{"formula": "CaSrP₂", "sg": "P6̄2m, hexagonal", "xc": "ML-r2SCAN", "hole effective mass mh* [mₑ]": 0.6}
{"formula": "MgNaAsO₄", "sg": "Pnma, orthorhombic", "xc": "ML-r2SCAN", "electronic part of the relative permittivity (εel)": 2.7}
{"formula": "Fe₄CdO₇(311̄) surface", "sg": "C2/c, monoclinic", "xc": "ML-r2SCAN", "IP [eV]": 6.1}
{"formula": "AlIn₃Cu₂", "sg": "P4/nmm, tetragonal", "xc": "ML-r2SCAN", "plasma frequency [eV]": 7.5}
{"formula": "ReTaSi", "sg": "Ima2, orthorhombic", "xc": "ML-r2SCAN", "electron-phonon resistivity at 300 K [μΩ cm]": 133}
{"formula": "AlHf₃S", "sg": "Cmcm, orthorhombic", "xc": "ML-SCAN", "E_f [eV per atom]": -0.9}
{"formula": "PbAg₂Zn₄Sr₉O₁₅", "sg": "C2, monoclinic", "case": "point defect V_{O}⁰, oxygen-rich environment", "xc": "ML-r2SCAN", "defect formation energy [eV]": 3.5}
{"formula": "H in Rh at 650 K", "xc": "ML-r2SCAN", "grain boundary segregation free energy [eV]": -0.4}
{"formula": "FeTc₄Ge(100) surface", "sg": "Cmmm, orthorhombic", "xc": "ML-r2SCAN", "surface energy σ [J m-2]": 2.2}
{"formula": "GaN covered by Zr₀.₅Sn₀.₅O₁.₂₂N₀.₅₂", "xc": "ML-r2SCAN with hybrid band edges", "remark": "a learned potential made the glass; this method failed a lab check", "Ec(Zr₀.₅Sn₀.₅O₁.₂₂N₀.₅₂) - Ec(GaN) [eV]": -0.2}
{"formula": "NaEuVO4", "sg": "Cmcm", "case": "O migration by the interstitial mechanism, path: the easiest", "xc": "ML-r2SCAN on a learned potential's paths", "barrier height for migration [eV]": 0.6}
{"formula": "BaSe", "sg": "P3221", "case": "(10-12) surface", "xc": "ML-r2SCAN", "surface energy σ [J m-2]": 0.5}